Estimated by a model fitted to DFT

Interstitial Ni in the first coordination shell of Re occupying one Ga site in wurtzite GaN was studied in ML-estimated HSE06 (remark: shallow levels aren't counted), where its position of the 0/-1 level above the VBM equals 2.85 eV. Mn interstitial in the +2 charge state in HfZrO4 in Pc (ordered ferroelectric) was studied in ML-estimated HSE06, where its long-range migration barrier equals 2.49 eV. Within estimated r2SCAN, the -1 state of Si-site La with an adjacent Si vacancy in Si (diamond-cubic) is found to have a rate-limiting migration barrier of 2.57 eV. A nearest-neighbor pair of a vacant P site and Be in place of one Ga atom in zinc-blende GaP in F-43m was studied in ML-predicted HSE06, where its complex binding energy, Be_Ga(-1) + v_P(0) → Be_Ga–v_P(-1) equals 0.47 eV. Sn on Si's site next to a vacancy of O in ZrSiO4 in I41/amd was studied in surrogate HSE06 (remark: shallow levels aren't counted), where its thermodynamic -1/-2 level above the valence band equals 5.66 eV. I on the O site paired with a O vacancy with charge +1 in tetragonal ZrO2 was studied in ML-HSE06, where its long-range migration barrier equals 2.88 eV. Within estimated HSE06, Se substituting for N as a nearest neighbour of one Mg atom in place of a host B atom in bulk hexagonal BN is found to have an energy gain upon Mg_B(-1) + Se_N(+1) → Mg_B–Se_N(0) of 1.9 eV. Within ML-estimated r2SCAN, Zn_Zr bound to a nearest-neighbour Zr vacancy in rock-salt ZrN is found to have a long-range migration barrier of 3.39 eV. Within estimated HSE06, Ge on Cu's site next to interstitial Cr in cuprite Cu2O is found to have a binding energy (attraction positive) for Ge_Cu(0) + Cr_i(0) → Ge_Cu–Cr_i(0) of 0.86 eV. Within surrogate HSE06, Cd on Ga's site next to Fe on Ga's site in beta-Ga2O3 in C2/m is found to have a binding energy (positive if they attract) (between neutral defects) of 0.4 eV. A complex of substitutional Ba on the Hf sublattice and a C atom at an interstitial site in m-HfO2 was studied in ML-predicted HSE06 (remark: shallow levels aren't counted), where its -2/-3 charge-state transition energy above the VBM equals 4.2 eV. Cr interstitial with charge +2 in rock-salt MgO was studied in surrogate r2SCAN, where its migration barrier equals 0.67 eV. Within ML-predicted HSE06, cobalt migration by the interstitial mechanism in SiGe in F-43m (ordered zinc-blende, charge 0) is found to have a long-range migration barrier of 0.41 eV. Within ML-estimated HSE06, the nearest-neighbour pair of Zr occupying one Si site and an extra Mn atom between lattice sites in Si2N2O in Cmc21 (remark: shallow levels aren't counted) is found to have a location of ε(-2/-3) above the valence band edge of 6.59 eV. Within estimated HSE06, a complex of an Ag_Sn substitution and Cl replacing an O atom in α-SnO in P4/nmm is found to have a binding energy of the 0 complex of 0.54 eV. Within ML-predicted HSE06, the nearest-neighbour pair of La substituting for Si and one Sr atom in place of a host Hf atom in hafnon (HfSiO4) is found to have an energy released by the reaction La_Si(+1) + Sr_Hf(0) → La_Si–Sr_Hf(+1) of 1.18 eV. Zr on Al's site next to interstitial Co in wurtzite AlN was studied in surrogate HSE06, where its E_B (neutral) equals 1.15 eV. Within ML-estimated HSE06, Li on B's site next to Si on B's site in cubic BAs in F-43m (remark: shallow levels aren't counted) is found to have a transition level for +1/0 relative to the VBM of 0.16 eV. A complex of Cd on the Zn site and Zn in place of one Ga atom in InGaZnO4 in P2/m (an ordered alloy) was studied in surrogate HSE06 (remark: shallow levels aren't counted), where its +1/0 level, VBM-referenced equals 0.22 eV. Within ML-HSE06, the 1NN complex of F occupying one C site with the P-on-C substitution in diamond is found to have a binding energy (positive if they attract) (F_C(+2) + P_C(+1) → F_C–P_C(+3)) of -0.8 eV. Within ML-estimated r2SCAN, Si interstitial in charge state +4 in ZnSe in F-43m (zinc-blende) is found to have a rate-limiting migration barrier of 1.47 eV. The Mn_Ga-Li_i complex in zinc-blende GaAs was studied in ML-HSE06, where its complex binding energy, Mn_Ga(-1) + Li_i(+1) → Mn_Ga–Li_i(0) equals 0.45 eV. Within ML-HSE06, the first-neighbour pair formed by an interstitial O atom and one Sb atom in place of a host In atom in bixbyite In2O3 (remark: shallow levels aren't counted) is found to have a transition level for +2/0 relative to the VBM of 1.6 eV. Within ML-HSE06, the N_Si-Cr_i pair in 3C-SiC in F-43m (remark: shallow levels aren't counted) is found to have a position of the +2/+1 level above the VBM of 0.86 eV. The Ca_Ge-Sc_Ge pair in quartz-type GeO2 was studied in estimated HSE06, where its energy lowering upon pairing, Ca_Ge(-2) + Sc_Ge(-1) → Ca_Ge–Sc_Ge(-3) equals -1.39 eV. Within surrogate HSE06, a C_O substitution paired with a hydrogen atom at an interstitial site in anatase TiO2 is found to have a complex binding energy for total charge -1 of 0.9 eV. Ag on the Al sublattice as a nearest neighbour of Hf at a site normally held by Al in alpha-Al2O3 was studied in ML-predicted HSE06, where its binding energy (positive if they attract) (Ag_Al(+1) + Hf_Al(+1) → Ag_Al–Hf_Al(+2)) equals -0.06 eV. Within ML-predicted HSE06, a single Be atom replacing Si and Al at a site normally held by Si side by side in α-quartz SiO2 (remark: shallow levels aren't counted) is found to have a -1/-2 level, VBM-referenced of 3.2 eV. Within ML-HSE06, the nearest-neighbour configuration of interstitial N and the Ga-on-Ge substitution in diamond-cubic Ge (remark: shallow levels aren't counted) is found to have a thermodynamic 0/-1 level above the valence band of 0.7 eV. Within ML-HSE06, Ag on Sc's site next to F on O's site in bixbyite Sc2O3 (remark: shallow levels aren't counted) is found to have a +1/0 level, VBM-referenced of 1.11 eV. The Al_Zn-Mg_Zn pair in zinc-blende ZnTe was studied in surrogate HSE06, where its binding energy of the pair in charge state +1 equals 0.07 eV. Al on Mo's site next to Sn on Mo's site in molybdenite (MoS2) in P63/mmc was studied in ML-predicted HSE06, where its charge-neutral pair binding energy equals 0.2 eV.